{"compound": "Rh2O3(II)-type In2O3", "system": "Cl-on-O substitution", "method": "ML-r²SCAN with HSE06 band edges", "remark": "further charges may be stable", "trap level Et − Ev (+1/0) [eV]": 2.5}
{"compound": "hexagonal WPd3Fe6Nb3Zr3", "space_group": "P-6m2, no. 187", "method": "ML-r2SCAN", "bulk modulus K [GPa]": 161}
{"compound": "tetragonal Ga2MgO4", "space_group": "I-4, no. 82", "method": "ML-GW (G0W0@r²SCAN)", "predicted VBM–CBM gap [eV]": 5.7}
{"compound": "cubic Zr2GaCu7Si2Ni", "space_group": "F-43m, no. 216", "method": "ML-r2SCAN", "ΔHf [eV per atom]": -0.3}